Estimated by a model fitted to DFT

A Ga atom occupying an O site paired with substitutional Ta on the Zn sublattice in wurtzite ZnO was studied in ML-HSE06, where its stabilization energy of the pair in Ga_O(-1) + Ta_Zn(+3) → Ga_O–Ta_Zn(+2) equals 2.4 eV.
Within ML-predicted r2SCAN, Ni substituting Ga and migrating via a Ga vacancy in the -2 charge state in GaN [P63mc] (wurtzite) is found to have an activation energy for migration of 2.25 eV.
Within ML-estimated HSE06, a nearest-neighbor pair of a P_B substitution and Na on the B site in h-BN [P63/mmc] (remark: shallow levels aren't counted) is found to have a 0/-2 transition level relative to the CBM (downward) of 1.03 eV.
Within estimated r2SCAN, Fe migration by the vacancy mechanism in Al2O3 [R-3c] (corundum, on Al's site, paired with a vacancy of Al, charge -4) is found to have a kinetic barrier to long-range diffusion of 2.41 eV.
Within ML-predicted HSE06, Nb on the Ga site next to a Ga vacancy in CuAu-I ordered InGaAs2 [P-4m2] (an ordered alloy) is found to have a binding energy (positive if they attract) (between neutral defects) of 1.7 eV.
The 1NN complex of a single Ti atom replacing Ca with Sn substituting for Ca in CaF2 [Fm-3m] was studied in estimated HSE06 (remark: shallow levels aren't counted), where its +4/+3 level, VBM-referenced equals 3.5 eV.
A complex of the Si_Sr substitutional defect and substitutional In on the Sr site at nearest-neighbour separation in tetragonal SrTiO3 was studied in ML-HSE06, where its neutral-state association energy equals 0.13 eV.
Within surrogate HSE06, F substituting for Si immediately neighbouring interstitial C in silicon is found to have a binding energy at E_F = the conduction band's bottom of 3.15 eV.